| Crystal | Space group | Method | Shear modulus μ [GPa] |
|---|---|---|---|
| Zn3GaTe4SCl3 | R3 | ML-r2SCAN+rVV10 | 12 |
| BiSn7AsP | R3m, No. 160 | ML-r2SCAN+rVV10 | 22 |
| Ge3MoN3 | P-6m2, No. 187 | ML-r2SCAN | 74 |
| LiNd2RuO6 | P21/c, No. 14 | ML-r2SCAN+rVV10 | 66 |
| La3ScSe4 | Cmmm, No. 65 | ML-r2SCAN | 34 |
| Mg8CaO9 | C2 | ML-r2SCAN | 119 |
| SnO(SO3) | Ima2 | ML-r2SCAN | 17 |
| LaAs2 | Fmmm, No. 69 | ML-r2SCAN+rVV10 | 36 |
| RbNaTiO3 | C2/c, No. 15 | ML-r2SCAN | 33 |
| Ca9Pd2RuPt6 | Pmc21, No. 26 | ML-r2SCAN | 29 |
| YCr2C | P63/mmc, No. 194 | ML-PBEsol | 65 |
| EuZr2Al5V | R-3m, No. 166 | ML-r2SCAN | 77 |